Machine-learning estimates, not calculations

HfSiO4 [I41/amd], F on O's site next to interstitial Co by ML-estimated HSE (remark: shallow levels aren't counted) => (0/−) defect level below the bottom of the conduction band 1.13 eV